Machine-learning estimates, not calculations

CaCu5-type YCo5 (0001) on tetragonal Ta5Ge3 (110) | surrogate r2SCAN+rVV10 | work per unit area to separate the interface into two free surfaces 4.58 J m-2
rhombohedral Fe2O3 (0001) on orthorhombic GeS (100) | surrogate r2SCAN+rVV10 | work per unit area to separate the interface into two free surfaces 0.84 J m-2
hexagonal YGa2 (11-20) on δ-UO3 (110) | surrogate r2SCAN+rVV10 (remark: this method failed a lab check: work of separation) | work per unit area to separate the interface into two free surfaces 1.93 J m-2
hexagonal Ti5Si3 (0001) on rock-salt HoS (100) | surrogate r2SCAN+rVV10 | work per unit area to separate the interface into two free surfaces 1.97 J m-2
orthorhombic Ta5B6 (010) on orthorhombic Ag2GeS3 (110) | surrogate r2SCAN+rVV10 (remark: this method failed a lab check: work of separation) | work per unit area to separate the interface into two free surfaces 3.08 J m-2
B2 TiRe (110) on rhombohedral PdCoO2 (0001) | surrogate r2SCAN+rVV10 | work per unit area to separate the interface into two free surfaces 6.23 J m-2
Sc(0001) on LaGaO3(010) (orthorhombic perovskite structure) | surrogate r2SCAN+rVV10 (remark: this method failed a lab check: a work of adhesion's change between two substrates) | reversible work per unit area to separate the interface into two free surfaces 4.84 J m-2
P-4m2 AlInAs2(001) [zincblende (100)] on P-3m1 SrZn2As2(10-11) | surrogate r2SCAN+rVV10 | work per unit area to separate the interface into two free surfaces 0.76 J m-2